Output of a DFT surrogate.

[ML-r²SCAN+U] triclinic Ag2Ti3V(GaO4)6 (P1, no. 1): bulk modulus = 164 GPa
[ML-r²SCAN+rVV10] monoclinic CuBeGaSeS2 (Cc, no. 9): hole mass = 0.9 m_e
[ML-r2SCAN] Ni4B3/O-terminated diamond(001): interface energy = -1.1 J/m²
[ML-r2SCAN] Sr6Si9GeBi2Pt12 (P-4m2): bulk modulus = 112 GPa
[an ML model of the study of a defect (r²SCAN, against HSE06's band edges)] triclinic Mg3Fe3As2S8 (P1, no. 1), C at an interstitial site (remark: further charges may be stable): defect's formation energy in mid-gap, under the growth that favours it = 3.4 eV
[ML-r²SCAN with HSE06 band edges] Rb2TlGaS4 (I-42m), Si on Ga's site (remark: further charges may be stable): transition level above valence band (+1/0) = 2.4 eV
[ML-r2SCAN] Sc5Si3/Si(110), with Se segregated at the interface: interface energy = 0.1 J/m²
[ML-r²SCAN+rVV10 with HSE06 band edges] B2 PrMg(110)/rhombohedral Bi2Se3(0001) stack (remark: this method failed a lab check; 4f levels left out): electron barrier = -0.6 eV
[ML-r2SCAN] KSmO2 (P21/c): static dielectric constant = 13
[ML-HSE06] half-Heusler GdNiSb: predicted band gap = 0.5 eV
[ML-RPBE] NiRhSi (P-62m), (20-21) surface: adsorption energy of O by RPBE = 0.1 eV
[ML-r²SCAN+rVV10] I41/amd LuPO4(100) on P63/mmc Ti2AlN(0001) (remark: this method failed a lab check): work of separation = 2.1 J/m²